formula & symmetry & case & theory & remark & result \\
\hline
SrSiO$_3$ & No. 2 & Fe$_{Si}$, growth conditions giving the lowest defect formation energy & ML-r2SCAN with HSE06 band edges & further charges may be stable & formation energy for E$_F$ in the middle of the band gap 0.56 eV \\
AlGaAs$_2$O$_8$ & No. 2 & - & ML-r2SCAN+rVV10 & - & predicted bandgap energy 2.69 eV \\
BeCu$_2$SiTe$_2$Se$_2$(100) slab & No. 5 & - & ML-r2SCAN+rVV10 & - & ionization energy 4.66 eV \\
Y2O2(CN2) & P-3m1 & N and O on each other's sites, charge: 0 & ML-r²SCAN & - & energy cost of swapping two nearby atoms 3.15 eV \\
bilayer CaHI & - & - & ML-r2SCAN+rVV10 & this method failed a lab check & work of separation 0.229 J m-2 \\
K$_8$O(101) slab & No. 87 & - & ML-r²SCAN & - & surface energy per unit area 0.10 J m-2 \\
amorphous Hf72Co17Y11 oxide & - & - & ML-r2SCAN with HSE06's shift & a learned potential made the glass; this method failed a lab check & predicted optical gap E$_{opt}$ from Tauc extrapolation 4.50 eV \\
Ca10As2S7 & Cmc21 & - & ML-r²SCAN & - & effective mass of electrons 0.54 m0 \\
Pd(111)–MgO(001) (rock salt type) interface & - & - & ML-r2SCAN+rVV10 & this method failed a lab check & work of separation 1.03 J m-2 \\
a-SiO$_2$/NiCa interface & - & - & ML-r²SCAN & a learned potential made the glass; this method failed a lab check & effective work function 2.99 eV \\
V$_5$Tl$_5$Ca$_2$Sr$_3$O$_{20}$(12$\bar{3}$0) slab & No. 143 & from the bulk band edges & ML-r²SCAN & - & ionization energy 5.92 eV \\
RuMo$_2$V$_3$(010) slab & No. 65 & - & ML-r²SCAN & - & surface energy per unit area 2.99 J m-2 \\
CoAl(110)–ZrN(110) (rock salt type) interface & - & - & ML-r2SCAN+rVV10 & this method failed a lab check & work of separation 3.16 J m-2 \\
MgRbP$_3$O$_9$ & No. 4 & V$_{O}$ & ML-HSE & further charges may be stable & (1+/0) CTL above the VBM 2.07 eV \\
a-Al$_2$O$_3$/Ir$_3$Sr interface & - & - & ML-r²SCAN & a learned potential made the glass; this method failed a lab check & effective work function 3.50 eV \\
amorphous GePTeSe (atomic ratio Ge:P:Te:Se = 14:11:68:7) & - & - & ML-r2SCAN with HSE06's shift & a learned potential made the glass; this method failed a lab check & predicted optical gap E$_{opt}$ from Tauc extrapolation 0.62 eV \\
Ga$_{15}$InAs$_{16}$ & No. 156 & - & ML-r²SCAN & - & compression modulus 71 GPa \\
amorphous GeAsSe (atomic ratio Ge:As:Se = 10:45:45) & - & - & ML-HSE & a learned potential made the glass & predicted bandgap energy with band tails omitted 2.05 eV \\
K2Nb3SbO11 & R-3c & (11-26) surface & ML-r²SCAN & - & surface energy per unit area 1.01 J m-2 \\
In(101)–SrMoO$_4$(001) (scheelite type) interface & - & - & ML-r2SCAN+rVV10 with HSE06 band edges & - & electron Schottky barrier 0.75 eV \\
In$_{0.5}$Al$_{0.5}$As$_{0.3125}$P$_{0.6875}$/In$_{0.125}$Al$_{0.5}$Ga$_{0.375}$As interface, (110) orientation, at the in-plane lattice constant of Ge & - & - & ML-HSE06 + spin-orbit coupling & this method failed a lab check & valence band offset of In$_{0.5}$Al$_{0.5}$As$_{0.3125}$P$_{0.6875}$ with respect to In$_{0.125}$Al$_{0.5}$Ga$_{0.375}$As -0.29 eV \\
RhSi/O-terminated diamond(001) interface & - & - & ML-r2SCAN with HSE06 band edges & this method failed a lab check & electron Schottky barrier 2.96 eV \\
CaLiSbTe3 & P21/m & Ca on Sb's site & ML-DD-RSH-CAM & further charges may be stable & (0/1−) CTL above the VBM 0.00 eV \\
amorphous SiCN:H (31 at.% Si, 16 at.% C, 31 at.% N and 22 at.% H, 2.278 g/cm3) & - & - & ML-r2SCAN+rVV10 & a learned potential made the glass & energy of formation from the elements -0.51 eV/atom \\